A fitted model's guesses for materials that may not exist

ML-r²SCAN+rVV10 run on Al3GaBi (space group P21/m) finished: Young's modulus (Y) = 44.0 GPa
ML-DFT (r2SCAN) run on L21 ScPt2Sn finished: Young's modulus (Y) = 68 GPa
ML-DFT (r2SCAN) run on TbPTe (space group Pnma) finished: Young's modulus (Y) = 109 GPa
ML-DFT (r2SCAN) run on YNi3Ge2 (space group P63/mmc) finished: Young's modulus (Y) = 148 GPa